ML-r2SCAN+rVV10 with HSE06 band edges predicts that monolayer SnSe2 on Ag(100) (remark: this method failed a lab check) has an E<sub>c</sub> − E<sub>F</sub> at the interface of 0.01 eV.
ML-r2SCAN+rVV10 with HSE06 band edges gives the Ta(110)/monolayer GaSe junction (remark: this method failed a lab check) an E<sub>c</sub> − E<sub>F</sub> at the interface of 1.61 eV.
ML-r2SCAN+rVV10 with HSE06 band edges predicts that the Hf(0001)/monolayer α-In<sub>2</sub>Se<sub>3</sub> (tetrahedral In down) junction (remark: this method failed a lab check) has an E<sub>c</sub> − E<sub>F</sub> at the interface of 0.55 eV.
ML-r2SCAN+rVV10 with HSE06 band edges gives the Mo(111)/monolayer MoSSe (Se side down) junction (remark: this method failed a lab check) an E<sub>c</sub> − E<sub>F</sub> at the interface of 0.78 eV.
ML-r2SCAN+rVV10 with HSE06 band edges gives the Bi(01-12)/monolayer ZrSe<sub>2</sub> junction (remark: this method failed a lab check) an E<sub>c</sub> − E<sub>F</sub> at the interface of 0.24 eV.
ML-r2SCAN+rVV10 with HSE06 band edges gives the Os(10-10)/monolayer SnO junction (remark: this method failed a lab check) an E<sub>c</sub> − E<sub>F</sub> at the interface of 1.95 eV.
ML-r2SCAN+rVV10 with HSE06 band edges gives monolayer WSi2N4 on Ag(100) (remark: this method failed a lab check) an E<sub>c</sub> − E<sub>F</sub> at the interface of 0.61 eV.
ML-r2SCAN+rVV10 with HSE06 band edges gives monolayer MoSe2 on Rh(111) (remark: this method failed a lab check) an E<sub>c</sub> − E<sub>F</sub> at the interface of 0.92 eV.